compound	space group	functional	estimated band gap [eV]
Mg2Sn2Te3Se	No. 11	ML-r2SCAN+rVV10	0.67